ML-DFT-r2SCAN predicts that Sr2Hf4InNb3 (space group P-4m2) has a sunlight absorbed by an opaque piece of 43.0 %.
ML-DFT-r2SCAN gives Ba2Ca2Ga11Rh2 (space group I4_1/amd) a sunlight absorbed by an opaque piece of 40.8 %.
ML-DFT-r2SCAN gives Er2ScO2 (space group I4/mmm) a sunlight absorbed by an opaque piece of 52.4 %.
ML-DFT-r2SCAN gives TaNiAuAl (space group P4mm) a sunlight absorbed by an opaque piece of 40.1 %.
ML-DFT-r2SCAN gives Y6Zr12In2Cu3Ge9 (space group P-4m2) a sunlight absorbed by an opaque piece of 47.8 %.
ML-DFT-r2SCAN predicts that Sr2Rh6GaAs (space group R-3m) has a sunlight absorbed by an opaque piece of 39.8 %.
ML-DFT-r2SCAN predicts that Nb4MoCo5 (space group P4/mmm) has a sunlight absorbed by an opaque piece of 40.2 %.
ML-DFT-r2SCAN gives Ce9Tl3Ga11Ni4 (space group P-1) a sunlight absorbed by an opaque piece of 42.2 %.
ML-DFT-r2SCAN gives Ca2Au4Ga3 (space group C2/m) a sunlight absorbed by an opaque piece of 29.8 %.
ML-DFT-r2SCAN gives ZrAg4Sn4Ir (space group F-43m) a sunlight absorbed by an opaque piece of 38.4 %.
ML-DFT-r2SCAN predicts that YSc8Mn14Ir11 (space group I-4m2) has a sunlight absorbed by an opaque piece of 45.0 %.
ML-DFT-r2SCAN gives MgPd2Sb3Ge2 (space group P3m1) a sunlight absorbed by an opaque piece of 34.2 %.
ML-DFT-r2SCAN gives Pa3MnAs4Os3Pd2 (space group P2/m) a sunlight absorbed by an opaque piece of 47.9 %.
ML-DFT-r2SCAN gives SrZnP2 (space group Pnma) a sunlight absorbed by an opaque piece of 67.4 %.
ML-DFT-r2SCAN predicts that YRhIr2Ga4 (space group R-3m) has a sunlight absorbed by an opaque piece of 45.1 %.
ML-DFT-r2SCAN gives Mg8Ag2Si (space group Immm) a sunlight absorbed by an opaque piece of 28.5 %.